# Predictions of a model fitted to DFT for possibly hypothetical materials

At the ML-r2SCAN with HSE06's shift level, amorphous gallium zinc oxide (Zn/(Ga+Zn) = 0.32) (remark: a learned potential made the glass; this method failed a lab check) shows a refractive index at 633 nm of 1.912.
According to ML-r2SCAN, Pt2NdAs2 [No. 139] has a resistivity times mean free path of 19.7 ×10⁻¹⁶ Ω m².
At the ML-r2SCAN level, Pd2Sc3Mg3Y4Ba2 [No. 146] shows an elastic constant (C13) of 24 GPa.
According to ML-r2SCAN, In12Nb4ZrC8 [No. 88] has a highest plasma frequency of 3.64 eV.
According to ML-r2SCAN+rVV10, C10H9BrClPbO2 [No. 4] has an elastic constant (C66) of 6.3 GPa.
At the ML-r2SCAN level, Ir9Ti2Ge [No. 123] shows an interband ε2 (0.5 eV) of 55.
At the ML-r2SCAN+U level, V4CoSrO12 [No. 5] shows a lead of parallel spins over the best other order of 0 meV per magnetic atom.
According to ML-r2SCAN, BaPrMnGe6RuC2 [P1] has a resistivity times mean free path of 55.2 ×10⁻¹⁶ Ω m².